Predictions of a model fitted to DFT for real and hypothetical materials (not first-principles results).

crystal  space group  theory  ε″ (interband, 1.25 eV)
Ge4InAs3  Imm2  ML-DFT-r2SCAN  7.6
Sc6Si2B  P-62m  ML-DFT-r2SCAN  18.6
Zr2SiP3  P-4m2  ML-DFT-r2SCAN  15.3
GaCuWSc  F-43m  ML-DFT-r2SCAN  30.5
Pt14Ni7Al4Ta  Cmcm  ML-DFT-r2SCAN  40.8
Pt2Zn2CaBaC2  Cmcm  ML-DFT-r2SCAN  13.0
V4CrCo2Pd4Rh3  R3m  ML-DFT-r2SCAN  48.1
PdPt5Ga  P4/mmm  ML-DFT-r2SCAN  35.3
InRaY  I4mm  ML-DFT-r2SCAN  22.7
Au2PdGa  P4/mmm  ML-DFT-r2SCAN  18.5
YZn2Ti6  I4/mmm  ML-DFT-r2SCAN  31.3
SnAg4CuMgGe  P4/mmm  ML-DFT-r2SCAN  23.8